# Surrogate-model predictions

| Compound | Symmetry | System | Functional | Remark | Result |
|---|---|---|---|---|---|
| AsFeH₂O₁₀V₂ | P2₁/c | - | ML-r²SCAN+U | - | effective mass of holes 10.0 m_e |
| Al₁₆Rh₇Zr₆ | Fm3̄m | - | ML-r2SCAN meta-GGA | - | bare plasma frequency ωpl 2.42 eV |
| AlₓGa₁₋ₓN (x = 0.25)/MgₓZn₁₋ₓO (x = 0.375) heterostructure on a (0001) GaN substrate | - | - | ML-HSE06 + SOC | this method failed a lab check | conduction band discontinuity ΔEc (positive if higher in Mg₀.₃₇₅Zn₀.₆₂₅O) -0.15 eV |
| LaMgO₆SbSr | P2₁ | - | ML-HSE06 hybrid DFT | - | high-frequency dielectric constant ε∞ 3.71 |
| amorphous As38Sc30Al24Ti8 oxide | - | - | ML-r2SCAN meta-GGA | a learned potential made the glass | energy of formation (E_form) -2.80 eV per atom |
| amorphous 81.7SiO₂-12.4Ta₂O₅-5.9Sc₂O₃ (mol%) | - | - | ML-HSE06 hybrid DFT | a learned potential made the glass | predicted energy gap including band tails 5.24 eV |
| amorphous 40.8Ta₂O₅-59.2GeO₂ (mol%) | - | - | ML-r2SCAN meta-GGA | a learned potential made the glass | energy of formation (E_form) -2.60 eV per atom |
| a-Hf₈₅N₁₅ (2.289 g/cm3) | - | - | ML-r2SCAN meta-GGA | a learned potential made the glass | static relative permittivity εr 16.9 |
| Mn2GeS4 | Imma | - | ML-r2SCAN meta-GGA | - | formation enthalpy -0.74 eV per atom |
| film of In(101) on SrMoO₄(001) (scheelite structure) | - | - | ML-r²SCAN+rVV10 | this method failed a lab check | W_sep 0.37 J/m² |
| BaCaAu4 | P-3m1 | - | ML-r2SCAN meta-GGA | - | bulk modulus 58 GPa |
| AlAs2 | R-3m | - | ML-r2SCAN meta-GGA | - | electron-phonon resistivity at 300 K 44.0 micro-ohm cm |
| BaMn gate electrode on amorphous ZrO₂ | - | - | ML-r2SCAN meta-GGA | a learned potential made the glass | unrelaxed Wad 2.65 J/m² |
| CaCoTe₂ | Pnma | (001) slab, from the bulk band edges | ML-r²SCAN+rVV10 | - | IP 5.11 eV |
| CsSe₂Tl | C2/c | - | ML-r²SCAN+rVV10 | - | electron band mass 0.41 m_e |
| Hf2VAl6 | P6/mmm | - | ML-r2SCAN meta-GGA | - | bare plasma frequency ωpl 3.45 eV |
| As₂Co₂S₂Sr₃ | R3̄m | - | ML-r2SCAN meta-GGA | - | predicted electronic band gap 0.03 eV |
| Ca₂IrO₃S₃Sr₂ | P6̄m2 | - | ML-r2SCAN meta-GGA | - | average linear thermal expansion coefficient at 300 K 12.1 ppm/°C |
| a-Si₃₀Se₇₀ | - | - | ML-r²SCAN+D3 | a learned potential made the glass | predicted bandgap without tail states 2.34 eV |
| Au₂FePd | P4/mmm | (100) slab | ML-r2SCAN meta-GGA | - | work function 4.70 eV |
| Ba₂O₄Zr | I4/mmm | La-on-Ba substitution | ML-r²SCAN with HSE06 band edges | further charges may be stable | (+1/0) level relative to the valence band maximum 4.59 eV |
| Ag₈Li₆NaY₂ | P4/nbm | - | ML-r2SCAN meta-GGA | - | formation enthalpy -0.17 eV per atom |
| Yb3Ge5 on InP(001) | - | - | ML-r2SCAN meta-GGA | - | interface energy 0.16 J/m² |
| GePo3O8 | Ia-3 | - | ML-HSE06 hybrid DFT | - | total (electronic + ionic) dielectric constant 29.1 |